{"formula": "Bi (0001) in contact with LaAlO3 (10−14)", "xc": "ML-r2SCAN+rVV10", "remark": "this method failed a lab check", "interfacial cleavage energy [J m-2]": 0.39}
{"formula": "K (110) in contact with NbSi2 (0001)", "xc": "ML-r2SCAN+rVV10", "remark": "this method failed a lab check", "interfacial cleavage energy [J m-2]": 0.88}
{"formula": "Y(0001) on VSi-ended V3Si(001) (A15 structure)", "xc": "ML-r2SCAN+rVV10", "remark": "this method failed a lab check", "interfacial cleavage energy [J m-2]": 3.19}
{"formula": "Al(111) on Ti-ended Ti5Si3(0001) (Mn5Si3 structure)", "xc": "ML-r2SCAN+rVV10", "remark": "this method failed a lab check", "interfacial cleavage energy [J m-2]": 2.75}